Estimated by a model fitted to DFT

film of SrS(100) on TlInTe2(211) by ML-r2SCAN+rVV10 => ideal work of separation (W_sep) 0.5 J/m2
film of Nb5Te4(110) on Sr3P2O8(01-12) by ML-r2SCAN+rVV10 (remark: this method failed a lab check: work of separation) => ideal work of separation (W_sep) 0.7 J/m2